Estimates, from a fitted model

Columns: ML-estimated electrical resistivity [μΩ cm]; ML-estimated thermal conductivity [W/(m K)]
Hf$_{5}$Sb$_{3}$ = 327 4.14
Mo$_{0.61}$Ta$_{0.39}$ = 6.7 120
Ca$_{3}$S = 19.4 41.9
CuBiAsO = 118 6.3
Pm-3m Ni$_{3}$CSe = 87 11.9
Ho$_{2}$Ni$_{3}$Ge$_{5}$ = 56 15.1
Hf$_{5}$Ni$_{3}$ = 135 6.0
DyTiIr = 90 8.0
LaSbCu = 113 2.29
CeHfTaMoN$_{4}$ = 143 7.1
CeRh$_{2}$B$_{2}$N = 81 8.5
PtSb$_{3}$ = 93 5.4
Hf5C3 = 41.6 30.2
CeVAs$_{3}$ = 173 3.00
Sc$_{7}$Pd$_{3}$ = 105 2.20
ZnGa$_{3}$Cu$_{3}$ = 13.4 57
Pd$_{2}$Ti = 33.5 24.7
AgGeY = 97 2.44
I4/mmm SrFeNiAs$_{2}$ = 96 9.4
SmSb3Rh = 118 7.1
SiYB$_{2}$Co$_{2}$ = 51 20.6
La$_{3}$Ni$_{2}$B$_{2}$N$_{1.752}$C$_{1.168}$ = 60 15.8
Hf$_{2}$Ag = 28.1 28.7
I4/mmm Ni$_{2}$RbS$_{2}$ = 178 4.10